ML estimates (not calculations)

According to ML-r²SCAN+rVV10, Ba3La3Lu3Ga4Pt4 (space group R3m) has a plasma frequency along the direction where it is lowest of 1.38 eV. According to ML-r²SCAN+rVV10, K2Cs2TiSe4 (space group I-42m) has an effective hole mass for density of states calculations of 4.0 m_e. At the ML-r²SCAN level, Th4C2TaS (space group P-6m2) shows a ν of 0.298. According to ML-r²SCAN, Co9Sb2PS9 (space group R3m) has an ε″ (interband, 3 eV) of 11.6. According to ML-r²SCAN, Nb16AlV7 (space group P-6m2) has a spectral width of the indefinite-permittivity range of 0.000 eV. According to ML-r²SCAN+rVV10, Ca3CoBi3 (space group C2/c) has a D_calc of 6.58 g/cm^3. At the ML-r²SCAN level, Tm2ScAg3Ge3 (space group P-62m) shows a dip reflectance of 46.8 %. At the ML-r²SCAN level, Au2NiRh (space group P21/m) shows a stiffness coefficient c13 of 139 GPa. According to ML-r²SCAN shifted to the HSE06 gap + spin-orbit coupling, Cs2CdCo3Bi2O8 (space group P-1) has a RI at 589 nm (along c) of 2.10. According to ML-r²SCAN, Sc4FeCu3 (space group P4/mmm) has a lowest bare plasma energy over all polarisations of 4.28 eV. At the ML-r²SCAN level, Li3GdN2 (space group P21/m) shows an effective hole mass for density of states calculations of 2.28 m_e. At the ML-r²SCAN+rVV10 with HSE06 band edges level, a TiO (20-1)/YNiSb (100) stack (remark: this method failed a lab check) shows a Schottky barrier to the valence band of 0.29 eV. According to ML-r²SCAN+rVV10 shifted to the HSE06 gap, Cs2GeSb2 (space group P2) has a predicted absorption onset energy minus bandgap of 0.211 eV. According to ML-r²SCAN, MnNi6Sn (space group Fm-3m) has a ν of 0.294. According to ML-r²SCAN, Re8Ge2Te14Os9Ru (space group I4/mmm) has a formation energy per atom including spin-orbit coupling of 0.04 eV atom⁻¹. At the ML-r²SCAN level, YIr2P2 (space group P4/nmm) shows a Debye temperature of 344 K. According to ML-r²SCAN+rVV10, Y4Mn3ZnTe10 (space group P4/nbm) has a valence-band separation Ev1 − Ev2 of 0.002 eV. According to ML-r²SCAN, ScGaTeO6 (space group P-31c) has a valence-band separation Ev1 − Ev2 of 0.000 eV. At the ML-r²SCAN level, the Na2Ba4O5(110) surface (space group P-1) (from the bulk band edges) shows an EA of 0.33 eV. According to ML-r²SCAN, CeBN2 (space group R-3c) has a cohesive energy Ec of 6.53 eV atom⁻¹. At the ML-r²SCAN+rVV10 level, Li(110) on Ni2B(112) (CuAl2 structure) (remark: this method failed a lab check) shows a θc of 0 degrees. At the ML-r²SCAN level, La11CoGe2 (space group C2/m) shows a Fermi-level spin polarization magnitude of 1.1 %. According to ML-r²SCAN, MgPt2Ag (space group P4/mmm) has a predicted band gap with SOC of 0.00 eV. According to ML-r²SCAN+U shifted to the HSE06 gap, Na2Ni3(TaO4)2(OH)2 (space group C2/m) has a birefringence in the long-wavelength limit of 0.036.